A fitted model's guesses for known or invented materials (not calculations)

When Ti$_{4}$Y$_{3}$LaO$_{12}$ (Pm) is calculated with ML-r²SCAN+U, the conduction-band effective mass is 2.8 m_e. We ran ML-r²SCAN on URb$_{2}$Si$_{4}$O$_{12}$ (P-1) and found that its conduction-band effective mass is 48 m_e. We ran ML-r²SCAN on CsRbZr2H2F12 (P-1) and found that its conduction-band effective mass is 23.4 m_e. We ran ML-r²SCAN on NaGe$_{2}$MnF$_{8}$ (P2/m) and found that its conduction-band effective mass is 3.6 m_e. We ran ML-r²SCAN on Cr$_{2}$CaSrO$_{8}$ (I-4m2) and found that its conduction-band effective mass is 1.47 m_e. When C24H20AlCl4P (I-4) is calculated with ML-r²SCAN+rVV10, the conduction-band effective mass is 5.2 m_e. We ran ML-r²SCAN+rVV10 on Cr$_{8}$H$_{16}$P$_{2}$O$_{8}$S$_{2}$ (P-1) and found that its conduction-band effective mass is 5.8 m_e. We ran ML-r²SCAN on InKFr$_{2}$F$_{6}$ (P2$_{1}$/c) and found that its conduction-band effective mass is 0.48 m_e.